# Learned estimates of DFT results for possibly hypothetical materials

Calculations on Si3 Y1 [I4/mmm] with ML-DFT (r2SCAN) yield an estimated Eg of 0.00 eV.

Calculations on Sc2ZrNiZn2Al3 [Amm2] with ML-DFT (r2SCAN) yield an estimated Eg of 0.00 eV.

Calculations on O6 Sb2 Ti1 [P42/mnm] with ML-DFT (r2SCAN) yield an estimated Eg of 0.00 eV.

Calculations on Ba1 Mo1 Ru2 [P21/m] with ML-r2SCAN+rVV10 yield an estimated Eg of 0.00 eV.